{"formula": "a-(WO3)0.754(Lu2O3)0.093(MgO)0.153", "xc": "ML-r2SCAN with HSE06's shift", "remark": "a learned potential made the glass; this method failed a lab check", "predicted E_Tauc [eV]": 4.3}
{"formula": "a-Hf0.94Ti0.06O0.8N0.8", "xc": "ML-r2SCAN with HSE06's shift", "remark": "a learned potential made the glass; this method failed a lab check", "predicted E_Tauc [eV]": 3.1}
{"formula": "a-Ge12Te59S29", "xc": "ML-r2SCAN with HSE06's shift", "remark": "a learned potential made the glass; this method failed a lab check", "predicted E_Tauc [eV]": 0.7}
{"formula": "a-(Ta2O5)0.613(WO3)0.387", "xc": "ML-r2SCAN with HSE06's shift", "remark": "a learned potential made the glass; this method failed a lab check", "predicted E_Tauc [eV]": 4.2}
{"formula": "a-(Al2O3)0.235(PbO)0.444(ZrO2)0.321", "xc": "ML-r2SCAN with HSE06's shift", "remark": "a learned potential made the glass; this method failed a lab check", "predicted E_Tauc [eV]": 3.5}
{"formula": "a-(TiO2)0.62(ZrO2)0.3(MgO)0.08", "xc": "ML-r2SCAN with HSE06's shift", "remark": "a learned potential made the glass; this method failed a lab check", "predicted E_Tauc [eV]": 4.2}
{"formula": "amorphous B51Si21Na19Ge9 oxide", "xc": "ML-r2SCAN with HSE06's shift", "remark": "a learned potential made the glass; this method failed a lab check", "predicted E_Tauc [eV]": 6.2}
{"formula": "amorphous Si40P14Se46", "xc": "ML-r2SCAN with HSE06's shift", "remark": "a learned potential made the glass; this method failed a lab check", "predicted E_Tauc [eV]": 2.0}